# Neural-network predictions for real and hypothetical materials

With ML-DFT-r2SCAN, we obtain for VON (Fdd2) a m*_DOS,h of 3.13 m₀.

With ML-r2SCAN+U, we obtain for gallium vanadium oxide (GaVO3) (P2_1/m) a m*_DOS,h of 9.4 m₀.